These calculated values have been blurred a little, so none is exact

Task: estimate the approximate HSE06 result for the Al_Hf-Cu_i complex in baddeleyite-type HfO2.
Answer: binding energy (positive if they attract) (Al_Hf(0) + Cu_i(+3) → Al_Hf–Cu_i(+3)) 1.1 eV